# Properties predicted by machine learning for possibly hypothetical materials

Zn₀.₀₆₂₅Mg₀.₉₃₇₅S₀.₈₇₅Se₀.₁₂₅/Al₀.₄₃₇₅In₀.₅₆₂₅P on a (110) GaAs substrate | ML-HSE06 with spin–orbit coupling (remark: this method failed a lab check) | hole barrier from the first layer into the second: -1.78 eV